Crystal  Symmetry  Case  Method  Remark  Result
Ca3LaZn2Ga4  Immm  -  ML-r²SCAN  -  shear modulus 31.4 GPa
monoclinic BiO$_{5}$SnTl  P2$_{1}$  -  ML-r2SCAN+rVV10  -  bulk modulus 114 GPa
amorphous Co-Ta-B (20 at.% Ta and 15 at.% B, balance Co)  -  -  ML-r²SCAN  a learned potential made the glass; the modulus is about 15% above a fully relaxed glass's  Young's modulus 186 GPa
amorphous Se-Sb (18 at.% Sb, balance Se)  -  -  ML-r2SCAN+D3  a learned potential made the glass  predicted gap without tail states 1.12 eV
amorphous Si55Al40La5 oxide  -  -  ML-HSE  a learned potential made the glass  predicted gap with tail states 5.66 eV
orthorhombic Cl$_{5}$Cs$_{2}$KPb  Cmc2$_{1}$  -  ML-r2SCAN+rVV10  -  formation energy -2.02 eV per atom
ScNi$_{2}$Ga on an AlP (110) substrate  -  -  ML-r²SCAN  -  interface energy 0.14 J/m²
tetragonal Mn$_{2}$RhTi  P4mm  (001)-oriented surface  ML-r²SCAN  -  adsorption energy of NH2 by r2SCAN -1.26 eV
triclinic C$_{12}$H$_{16}$FNO$_{4}$  P$\bar{1}$  -  ML-r2SCAN+rVV10  -  hole mass 12.9 m_e
amorphous Zr-Si-Al-O (cation ratio Zr:Si:Al = 42:39:19)  -  -  ML-r2SCAN+rVV10  a learned potential made the glass  density 3.75 g/cm³
Os  Fm-3m  Os migration by the vacancy mechanism, path: the easiest  ML-HSE06 on a learned potential's paths  -  migration barrier 2.61 eV
Ta2Os  I4/mmm  (102) surface  ML-r²SCAN  -  work function 4.20 eV
Ca12Ni18Sn9Ge2Ir3  Pmm2  -  ML-r²SCAN  -  bulk modulus 83 GPa
hexagonal Hg$_{4}$In$_{2}$O$_{7}$  P6$_{3}$/mmc  -  ML-r²SCAN  -  formation energy -0.83 eV per atom
amorphous Si₀.₆₁Al₀.₃₉O₁.₀₁₈N₀.₅₂₅  -  -  ML-r²SCAN  a learned potential made the glass  predicted gap with tail states 3.61 eV
LaAu4InAl2  R-3m  -  ML-r2SCAN, quasi-harmonic to first order  -  mean linear thermal expansion at 300 K by r2SCAN 15.5 10⁻⁶/K